crystal  space group  method  modulus of rigidity (G) [GPa]
Co2Y2SrSi3O12  I4_1/acd  ML-r2SCAN+U  79
Sc2TiPd9  P4/mmm  ML-DFT-r2SCAN  73
La2Ba3As4  C2/m  ML-DFT-r2SCAN  17.2
SnPdMg4  Immm  ML-DFT-r2SCAN  19.8
Fe2Ni2AsPd2  Cmcm  ML-DFT-r2SCAN  48.3
KSbSe2  Pc  ML-r2SCAN+rVV10  8.8
Ti14Cr2SeS7  Cmcm  ML-DFT-r2SCAN  77
ScBe2SmS5  I4/mmm  ML-r2SCAN+rVV10  48.7